# Estimates from a network trained on simulations

Compound & Space group & Case & Functional & Remark & Result \\
\hline
two-layer ThSe3 & - & - & ML-r2SCAN+rVV10 & this method failed a lab check & ideal work of separation 0.277 J m-2 \\
K3LaP2S8 & P21/c & at 300 K & ML-r2SCAN+rVV10 & - & monoisotopic lattice thermal conductivity 0.51 W m-1 K-1 \\
TaRu5Ga4 (1 1 2) surface & P4/mmm & - & ML-r2SCAN & - & E_vac − E_F 4.67 eV \\
amorphous silicon-arsenic-selenium (14 at.% Si, 11 at.% As and 75 at.% Se) & - & - & an ML model of a learned potential & - & mass density ρ_m 3.69 g/cm³ \\
Pt2Al3 & P-3m1 & (0001) surface & ML-r2SCAN & - & E_vac − E_F 4.30 eV \\
amorphous Fe66B22Co12 & - & - & ML-r2SCAN & a learned potential made the glass & material density 7.46 g/cm³ \\
In3Ga11Fe9S3 & P3121 & - & ML-r2SCAN & - & α_V/3 at 300 K 14.1 ppm/K \\
V2Fe3Ni3 & Pmmm & - & ML-r2SCAN & - & shear modulus of elasticity 94 GPa \\
Mg(0001)/1L Bi2Se3 contact & - & - & ML-r2SCAN+rVV10 & - & work of separation without relaxation 2.07 J m-2 \\
Tl2SrO2 & R-3m & - & ML-r2SCAN+rVV10 & - & hole effective mass 0.84 m_0 \\
AgZnAlTe3 & Pc & - & ML-GW (G0W0@r2SCAN) & - & predicted band gap E_g 2.23 eV \\
film of HfPd3 on BP(001) & - & - & ML-r2SCAN with HSE06 band edges & this method failed a lab check & Schottky barrier Φ_n 1.25 eV \\